However they are worded, all statements below give machine-learned estimates of the named method's results, not calculations or measurements. Some random noise has been added.

Next is a pair of adjacent defects in tetragonal SrTiO3 comprising one Sc atom in place of a host Ti atom and W substituting for Sr, where ML-estimated HSE06 puts the neutral-pair binding energy at about 3.6 eV.
The ML-estimated HSE06 result for the pair binding strength (energy by which the neutral pair lies below its separate neutral constituents) of the Te_N substitutional defect and an extra Ti atom between lattice sites in adjacent positions in the wurtzite GaN lattice is -0.2 eV.
ML-estimated HSE06 pair binding strength (energy by which the neutral pair lies below its separate neutral constituents) for one H atom in an interstitial position and Fe occupying one Be site on neighbouring sites in wurtzite BeO: 1.1 eV.
Evaluating the complex binding energy (sum of the two neutral formation energies minus that of the neutral pair) for WS2 (P63/mmc) containing interstitial Zr and Nb at a site normally held by W as nearest neighbours with ML-estimated HSE06 gives 1.98 eV.
Checked the ML-estimated HSE06 pair binding energy (neutral charge states, negative if unbound) for the 1NN complex of the Ti-on-Sn substitution with an extra Hf atom between lattice sites in litharge-type SnO and got 0.13 eV.
Question: For Cr at an interstitial site and the Se-on-P substitution in adjacent positions in the zinc-blende GaP lattice, what is the neutral binding energy (referenced to the two isolated neutral defects, positive if pairing is favoured) in ML-estimated HSE06? Answer: 0.12 eV.
Estimated binding energy for a complex of an interstitial Ag atom and the V_O defect at nearest-neighbour separation in SiO2 (remark: all defects neutral) (ML-estimated HSE06): about 3.3 eV.
Entry for the 1NN complex of one Te atom in place of a host Se atom with an added B atom on top of the layer in monolayer WSe2 (remark: all defects neutral): ML-estimated HSE06 pairwise binding energy = 0.61 eV.
According to ML-estimated HSE06, the pair stabilization energy (energy saved by combining two neutral defects into a neutral complex) for the Mn interstitial and H on the O sublattice side by side in rutile TiO2 equals 1.88 eV.
Within ML-estimated HSE06, the pair binding energy for BAs with a single F atom replacing As sitting right next to the Pt-on-B substitution (remark: all defects neutral) comes to 2.82 eV.
The ML-estimated HSE06 prediction for the binding energy (energy released when two neutral defects form a neutral pair) of a pair of adjacent defects in rutile GeO2 comprising Cd at a site normally held by Ge and F occupying one O site is 3.4 eV.
The ML-estimated HSE06 value of the pair binding energy for an adsorbed Cr atom and a single Mg atom replacing Te side by side in monolayer MoTe2 (remark: all defects neutral) is about 0.49 eV.
